Machine-learning estimates, not calculations

Formula & Case & Functional & Binding energy, neutral complex from neutral partners [eV] \\
\hline
4H-SiC & K_i defect in the first coordination shell of a single C interstitial & ML-HSE06 & 2 \\